compound; space group; case; method; remark; result
Hf3Si; P63/mmc; -; ML-PBEsol; -; shear modulus 54 GPa
cubic AlSb (110) on 1:2 ordered perovskite Ba₃MgNb₂O₉ (011̄1); -; -; ML-r2SCAN+rVV10 with HSE06 band edges; -; valence band lineup (AlSb measured from Ba₃MgNb₂O₉) 3.38 eV
Cu3Mo on amorphous SiO2; -; -; ML-r2SCAN; a learned potential made the glass; W_sep (unrelaxed) 0.50 J/m^2
GdSe₄V; I4₁/amd, #141; -; ML-r2SCAN; -; static dielectric constant ε_0 15.2
B₃H₄NO₅; C2/c, #15; -; ML-r2SCAN; -; conduction-band effective mass 0.60 mₑ
ZrSiO4; C2/c; (001) surface; ML-r2SCAN; -; ionisation energy 7.85 eV
interface between CoAl (110) and Ca-ended CaZrO₃ (010); -; -; ML-r2SCAN+rVV10 with HSE06 band edges; -; n-type SBH 1.86 eV
non-crystalline Y₀.₆₂Si₀.₃₈O₁.₀₅N₀.₄₃; -; -; ML-HSE06; a learned potential made the glass; predicted band gap (tail states included) 4.17 eV
F₇KSnZr; Pmna, #53; -; ML-PBE0; -; static dielectric constant ε_0 13.8
Ti₀.₉La₀.₁O₁.₉₅ on Ge; -; -; ML-r2SCAN with hybrid band edges; "a learned potential made the glass; this method failed a lab check"; conduction band discontinuity (barrier for electrons) 1.24 eV
MnNiO₆Sc₂; R3̄, #148; for T = 300 K; ML-r2SCAN+U; -; k_L (no isotope scattering) 6.9 W/(m·K)
double perovskite La₂O₆PtZn; -; lithium at the zinc position; ML-r2SCAN with HSE06 band edges; further charges may be stable; (0/-1) CTL above the VBM 0.37 eV
Al₆Ge₂Pd; P6̄2m, #189; -; ML-r2SCAN; -; ΔE_f -0.15 eV atom⁻¹
HfNiB; Pnma; (001) surface; ML-r2SCAN+rVV10; -; workfunction 4.17 eV
interface between Bi (0001) and LaAlO₃ (101̄4); -; -; ML-r2SCAN+rVV10 with HSE06 band edges; -; n-type SBH 1.84 eV
GaSb/Cd₀.₁₂₅Mg₀.₈₇₅Se on a (001) InP substrate; -; -; ML-HSE06 with spin–orbit coupling; this method failed a lab check; conduction band lineup (Cd₀.₁₂₅Mg₀.₈₇₅Se measured from GaSb) -0.07 eV